Calculated results with some random noise added

Compound	Symmetry	Case	Functional	Result
GeO2	P42/mnm	Li migration by the interstitial mechanism, rutile, charge +1	approximate r2SCAN	migration barrier Em in the [0 0 1] direction 0.14 eV
HfO2	P21/c	Mg migration by the interstitial mechanism, monoclinic, charge +2	approximate HSE06	migration barrier in the (1̄ 0 2) plane 2.57 eV